Output of a DFT surrogate for known or invented materials.

[ML-RPBE] ZnGa2SnAs4(001) surface (#121): RPBE adsorption energy of CO = -0.13 eV